compound	symmetry	case	method	remark	result
UY2Ca3O9	P-3m1	-	ML-DFT-r2SCAN	-	hole mass (in the ab plane) 2.04 m_e
Si5O25As6	R-3	Al substitutional on Si, Δμ at the growth limit of lowest defect ΔHf	ML-r2SCAN with HSE06 band edges	further charges may be stable	formation energy with Fermi level at valence band top (charge 0) 1.94 eV
PdHf2Sb	F-43m	-	ML-DFT-r2SCAN	-	interband ε2 (3 eV) 14.2
Mg2InGe	Amm2	-	ML-DFT-r2SCAN	-	resistivity times mean free path 19.9 ×10⁻¹⁶ Ω m²
NiMgGeO4	P4122	-	ML-DFT-r2SCAN	-	largest thickness coupling k2 0.00 %
Pd4PAl3	Im-3m	-	ML-DFT-r2SCAN	-	density 7.63 g/cm³
Pt5LaSi2	Immm	-	ML-DFT-r2SCAN	-	plasmonic quality −ε1/ε2 at 633 nm 0.10
AuNbTiSc	P4mm	-	ML-DFT-r2SCAN	-	absorption of a small sphere in water (700 to 1350 nm) 4.34 μm²/μm³
La2AlSnSb2Pd4	R32	-	ML-DFT-r2SCAN	-	wavelength (dip in reflectance) 502 nm
CuNiGe2Mo2O10	P-1	-	ML-r2SCAN shifted to the HSE06 gap	-	Abbe number 9.5
InNdK2S6	Pnma	calculated at 300 K	ML-DFT-r2SCAN	-	frequency below which heat is carried (90%) 96 cm-1
In3Pt2MnLa3	P-62m	-	ML-DFT-r2SCAN	-	least unscreened plasma energy over polarisations 2.26 eV
Ca3Mn5In7As4Rh	Cmmm	-	ML-DFT-r2SCAN	-	cohesive energy 3.35 eV/atom
TcHg7Mg8Se8S8	R3m	(11-20) face, from the bulk band edges	ML-DFT-r2SCAN	-	electron affinity 4.65 eV
NiNa4S3	Cc	-	ML-r2SCAN+U and HSE06	-	largest shear thickness coupling k2 4.3 %
Rh7CuSc6Ca3	C222	-	ML-DFT-r2SCAN	-	resistivity times mean free path 21.0 ×10⁻¹⁶ Ω m²